Within ML-RPBE, RhScSb2(0001) surface (space group P-3m1) is found to have a RPBE ΔE_ads(*C) of 3.42 eV. The (11-20) surface of ScTi5NbN7 (space group R3m) was studied in ML-RPBE, where its RPBE ΔE_ads(*H) equals -0.54 eV. Within ML-RPBE, SnNi5(131) surface (space group Cmmm) is found to have a RPBE ΔE_ads(*H) of -0.57 eV. The (111) surface of Zr4Pd2C (space group Fd-3m) was studied in an ML model of the study of adsorption in HSE06+D4 (starting from r2SCAN's structures), where its ΔE_ads(CO) at the HSE06-D4 level equals -3.50 eV. Within an ML model of the study of adsorption in HSE06+D4 (starting from r2SCAN's structures), Zr4C2SbAs(0001) surface (space group P-6m2) is found to have a ΔE_ads(CO) at the HSE06-D4 level of -2.63 eV. The (100) surface of NaLiRh5CuAu4In20 (space group Cm) was studied in ML-RPBE, where its E_ads of CH3 (RPBE) equals 0.89 eV. Sn4C3O(201) surface (space group Cmmm) was studied in ML-RPBE, where its RPBE ΔE_ads(*O) equals 0.79 eV. AuPdPt4(001) surface (space group C2/m) was studied in ML-RPBE, where its RPBE ΔE_ads(*C) equals 4.27 eV. Within ML-RPBE, Al6Cu7Rh(01-12) surface (space group R-3m) is found to have an E_ads of OH (RPBE) of -0.74 eV. Ag3Ru(221) surface (space group Pm-3m) was studied in ML-RPBE, where its RPBE ΔE_ads(*H) equals -0.31 eV. Within ML-BEEF-vdW, on RPBE's structures, FeHfGe(001) surface (space group Pnma) is found to have a CO adsorption energy (BEEF-vdW) of -1.99 eV. Within ML-RPBE, As8Se3(0001) surface (space group R-3m) is found to have a RPBE ΔE_ads(*H) of 0.64 eV. Zn3Au4Mn(01-12) surface (space group P3121) was studied in ML-r2SCAN, where its OH adsorption energy (r2SCAN) equals -0.51 eV. Hf4TiP6(130) surface (space group Cmcm) was studied in an ML model of the study of adsorption in HSE06 (starting from r2SCAN's structures), where its CO adsorption energy (HSE06) equals -1.14 eV. CrY2Se(20-25) surface (space group R-3m) was studied in an ML model of the study of adsorption in HSE06+D4 (starting from r2SCAN's structures), where its O adsorption energy (HSE06+D4) equals -3.23 eV. Pd2IrCa8(010) surface (space group Cm) was studied in ML-RPBE, where its E_ads of CO (RPBE) equals -1.46 eV.